A fitted model's guesses for materials that may not exist (not calculations)

Within ML-PBEsol, orthorhombic CaFeB4(110) in Pbam is found to have a work function φ of 3.61 eV.
orthorhombic Ge3Sb4P2O21 in P2_12_12_1 was studied in ML-HSE06, where its estimated energy gap equals 3.87 eV.
HfW2(111) deposited on Bi2Te3(0001) was studied in ML-r2SCAN+rVV10 (remark: this method failed a lab check), where its work of separation W_sep equals 2.56 J/m2.
Mo replacing Ta (Mo_{Ta}) in rhombohedral Li8TaNb7O24 in R3 was studied in ML-HSE06 (remark: further charges may be stable), where its (0/-) charge transition level above the VBM equals 4.03 eV.
Pnma HfSi(001) on C2/m Y2Si2O7(110) was studied in ML-r2SCAN+rVV10 with HSE06 band edges (remark: this method failed a lab check), where its electron injection barrier equals 1.89 eV.
tetragonal Sc8Fe2Ag in P-4m2 was studied in ML-r2SCAN, where its ħω_p equals 1.39 eV.
Within ML-r2SCAN, rhombohedral Zn2CoCr3O8 in R-3m is found to have a modulus of rigidity of 85 GPa.
Within ML-r2SCAN, Mg2Y on InP(001) is found to have an interface energy per unit area of -1.32 J/m2.
Ta(110) deposited on PtSi(101) was studied in ML-r2SCAN+rVV10 (remark: this method failed a lab check), where its work of separation W_sep equals 4.33 J/m2.
Within ML-r2SCAN+D3, melt-quenched amorphous Si10Sb5As8Se77 (remark: a learned potential made the glass) is found to have an E_form of -0.11 eV/atom.
Within an ML model of the study of adsorption in HSE06+D4 (starting from r2SCAN's structures), orthorhombic NdMg5Mn(130) in Cmcm is found to have an energy of adsorption of OH from the D4-corrected HSE06 hybrid functional of -2.02 eV.
amorphous SiO2/HfO2 with an oxide layer of 50% Ce and 50% Sm, at 3.6×10¹⁴ cations/cm² was studied in ML-r2SCAN (remark: a learned potential made the glass; this method failed a lab check; the HfO2 is largely crystalline), where its ΔVth equals -0.480 V.